These calculated values have been blurred a little, so none is exact

With approximate HSE06, we obtain for interstitial H in the first coordination shell of a single O vacancy in monoclinic HfO2 (remark: the atom fills the vacancy) a pair binding energy (v_O(0) + H_i(+1) → v_O–H_i(+1)) of 2.6 eV.